Machine-learning estimates for known or invented materials (not first-principles results):

phenakite-type Be2GeO4; ML-r²SCAN shifted to the HSE06 gap; birefringence at 589 nm: 0.012
Bi2Sb2Te3S3 (space group C2/m); ML-r²SCAN+rVV10 shifted to the HSE06 gap; birefringence at 589 nm: 1.0